Approximate values from a learned model for possibly hypothetical materials (not calculations).

With ML-r²SCAN, we obtain for Mg3In on amorphous HfSiO4 (remark: a learned potential made the glass; this method failed a lab check) an effective work function (EWF) of 3.66 eV.
With ML-r²SCAN, we obtain for a crystalline HfTaC₂/a-ZrO₂ stack (remark: a learned potential made the glass; this method failed a lab check) an effective work function (EWF) of 3.83 eV.